Neural-network predictions for materials that may not exist (not calculations):

Calculations on Sr10Si3Te3As6O29 (R-3, rhombohedral) with ML-r2SCAN and r2SCAN+rVV10 yield an electronic permittivity of 3.6. Calculations on Sr0.5Pb0.5Zr0.5Sn0.5O3/Pb0.5Sr0.5HfO3, (001) orientation, at the in-plane lattice constant of La0.5Bi0.5ScO3 with an ML model of a dielectric-dependent hybrid + spin-orbit coupling (remark: this method failed a lab check) yield a hole barrier from the first layer into the second of -0.2 eV. Calculations on a-Ga5Ge19Te76 with an ML model of a learned potential yield a density of 5.4 g/cm³. Calculations on Sn3V8Ti4N3 (C2/c, monoclinic) with ML-r2SCAN yield a predicted band gap of 0.0 eV. With an ML model of the study of adsorption in HSE06+D4 (starting from r2SCAN's structures), we obtain for a (1 1 1)-oriented surface of Rh3Ra (Fm-3m, cubic) an adsorption energy of CO by HSE06+D4 of -2.8 eV. With ML-r2SCAN, we obtain for H30C39N4 (C2/m, monoclinic) a shear modulus of 8 GPa. With ML-RPBE, we obtain for a (0001)-oriented surface of Mn2Si (P-3m1, trigonal) an adsorption energy of O by RPBE of -0.7 eV. With ML-DD-RSH-CAM, we obtain for Zn on Sn's site in Sr2Sn (Pnma) (remark: further charges may be stable) a transition level above valence band (+1/0) of 0.1 eV.